Estimated by a model fitted to DFT

Formula	Symmetry	Case	Functional	Remark	Result
monoclinic HfO2	P21/c	B_Hf substitutional defect in the first coordination shell of a single Cu atom replacing Hf	estimated HSE06	shallow levels aren't counted	transition level above valence band (+1/0) 0.71 eV
monoclinic ZrO2	P21/c	In on Zr's site next to interstitial Be	ML-predicted HSE06	shallow levels aren't counted	+1/-1 thermodynamic level (from VBM) 4.52 eV
wurtzite GaN	-	nearest-neighbour pair of the Si_Ga substitutional defect and one Cu atom in an interstitial position	ML-HSE06	shallow levels aren't counted	+2/0 level relative to the VBM 2.55 eV
α-Al2O3	-	nearest-neighbor pair of a H interstitial and Ag in place of one Al atom	ML-HSE06	shallow levels aren't counted	transition level below conduction band (0/-1) 6.32 eV
4H-SiC	-	first-neighbour pair formed by Sc substituting for C and the Ga-on-C substitution	ML-HSE06	-	binding energy for E_F pinned at the conduction band's bottom -0.32 eV
α-quartz SiO2	P3221	Ge on Si's site next to Re on Si's site	ML-estimated HSE06	-	binding energy (positive if they attract) (Ge_Si(0) + Re_Si(+3) → Ge_Si–Re_Si(+3)) -0.29 eV
wurtzite AlN	-	As on N's site next to Zr on Al's site	ML-estimated HSE06	-	binding energy (positive if they attract) (As_N(+1) + Zr_Al(+1) → As_N–Zr_Al(+2)) -0.38 eV
zinc-blende InP	-	Ca on In's site next to Ga on P's site	ML-estimated HSE06	-	binding energy for E_F pinned at the valence band's top 1.58 eV